Estimates, from a fitted model

For each compound: ML-estimated volume per atom [Å³]; ML-estimated formation enthalpy [eV/atom]; ML-estimated thermal conductivity κ [W/m·K]
RbNaCrO<sub>4</sub> = 16.70, -2.04, 1.68
RbSi<sub>7</sub> = 20.0, -0.07, 13.2
CdAg<sub>2</sub>H<sub>4</sub>C<sub>6</sub>N<sub>4</sub> = 13.53, 0.26, 1.19
Cl3H4NPb (space group P6_3/mmc, no. 194) = 16.36, -0.77, 0.75
H4P2SeSO2 (space group Pc) = 15.41, -0.71, 1.57
orthorhombic Cs<sub>2</sub>CaH<sub>6</sub> (space group Pnma, #62) = 20.7, -0.39, 1.79
Ba<sub>6</sub>Os<sub>25</sub>S<sub>27</sub> = 19.15, -0.65, 2.69
Sr<sub>2</sub>MnReO<sub>6</sub> = 12.68, -2.52, 2.64
YbIn<sub>5</sub>Cu = 23.2, -0.30, 38.6
HgH<sub>10</sub>Ca<sub>6</sub>O<sub>2</sub> = 12.77, -1.11, 2.22
NaZnGa5H16O17 (space group P-1) = 8.87, -1.50, 2.10
GaOF = 10.78, -2.61, 12.8
RbGaBr4 = 35.6, -1.45, 0.54
Y<sub>2</sub>N<sub>3</sub> = 14.00, -1.42, 5.8
Li<sub>4</sub>O<sub>3</sub> = 8.45, -1.79, 6.5
Ni<sub>0.85</sub>Fe<sub>0.15</sub>P<sub>5</sub>HO<sub>14</sub> = 12.05, -2.19, 3.13
KLi<sub>3</sub>H<sub>4</sub>S<sub>4</sub> = 17.46, -0.87, 2.31
LiTe<sub>4</sub>P<sub>3</sub>O<sub>20</sub> = 12.54, -1.68, 3.65
Ba<sub>2</sub>V<sub>3</sub>As<sub>2</sub>O<sub>2</sub> = 18.45, -1.67, 3.14
CsAuSe<sub>2</sub>O<sub>8</sub> = 16.57, -0.86, 2.05
Na<sub>2</sub>Zn<sub>2</sub>NiH<sub>6</sub> = 11.17, -0.19, 1.98
SnC<sub>4</sub>Se<sub>2</sub>Cl<sub>4</sub>O<sub>12</sub> = 17.04, -1.04, 1.61
Li<sub>2</sub>Fe<sub>3</sub>S<sub>4</sub> = 16.70, -0.88, 3.90
K<sub>3</sub>SnF<sub>7</sub> = 16.53, -2.94, 1.39
LaN<sub>2</sub> = 14.38, -1.05, 10.1
IH<sub>5</sub>C<sub>6</sub>S<sub>2</sub>N<sub>2</sub> = 13.63, 0.10, 2.04
C<sub>7</sub>H<sub>8</sub>CuBrN<sub>2</sub>O = 10.92, -0.11, 2.00
Ag<sub>2</sub>F<sub>6</sub>Tb = 14.11, -2.60, 1.05
Ce<sub>3</sub>Ge<sub>8</sub>Be<sub>2</sub> = 19.55, -0.58, 7.0
KCuH<sub>6</sub>Te<sub>4</sub>C<sub>6</sub>I = 18.84, -0.01, 1.57
Si<sub>8</sub>HF<sub>6</sub>Cs<sub>2</sub>O<sub>3</sub>Ru = 18.83, -1.87, 1.53
ZnH<sub>10</sub>B<sub>4</sub>Se<sub>2</sub>Cl<sub>2</sub> = 13.20, -0.33, 1.45